Surrogate-model predictions

ML-HSE06 gives the N–S complex (N_Si–S_Si) in 4H-SiC (P63mc, No. 186) (remark: shallow levels aren't counted) a (+/0) defect level above the top of the valence band of 2.49 eV.